The (1 1 0) face of BiNbO4 (bismuth niobate) (space group Cmc21) (from the bulk band edges) was studied in ML-HSE06 hybrid DFT, where its ionization energy equals 7.19 eV.

Within ML-r2SCAN meta-GGA, Mg7CrHg7Se16 (space group Pmc21) is found to have an electronic part of the relative permittivity (εel) of 7.47.

Within ML-r²SCAN+rVV10, Bi2Te2Se (space group R-3m) is found to have an electron effective mass of 0.132 m0.

Within ML-r²SCAN+rVV10 with HSE06 band edges, I-42d MgSiAs2(001) on C2/c SrAl4O7(100) is found to have a valence band discontinuity ΔEv (positive if higher in the film) of 2.63 eV.